Predictions of a model fitted to DFT for possibly hypothetical materials:

ML-r2SCAN run on KGaCr2O8 (space group C2/m) finished: electron effective mass = 3.3 m0
ML-r2SCAN+U run on Cr4Np3O21Sr7 (space group R-3c, rhombohedral) finished: electron effective mass = 15.1 m0
ML-r2SCAN+rVV10 run on Tl3Li2AgBr6 (space group R3m) finished: electron effective mass = 0.61 m0
ML-r2SCAN+rVV10 run on K3S8UY3 (space group R-3m, rhombohedral) finished: electron effective mass = 4.2 m0